Surrogate-model predictions

compound  method  work of separation [J/m²]
Cmc21 MoP2(021) on Cmmm Ta5B6(010)  estimated r²SCAN+rVV10  3.93